| crystal | symmetry | case | method | remark | result |
|---|---|---|---|---|---|
| Mg6NiGe5 | Cmmm | - | ML-r²SCAN | - | predicted bandgap 0.0 eV |
| InLaMgRuO6 | #82 | (100) face, from the bulk band edges | ML-r²SCAN | - | IP 4.7 eV |
| interface of Hg0.5625Cd0.4375S0.25Se0.75 with InP, (001) orientation, at the in-plane lattice constant of GaSb | - | - | ML-HSE06 with spin–orbit coupling | this method failed a lab check | conduction band offset ΔE_c (positive if lower in Hg0.5625Cd0.4375S0.25Se0.75) 0.7 eV |
| NdZnAsO | #129 | - | ML-r2SCAN+rVV10 | - | Tr(κ_L)/3 of the isotopically pure material at 300 K (BTE, r2SCAN functional) 7 W m⁻¹ K⁻¹ |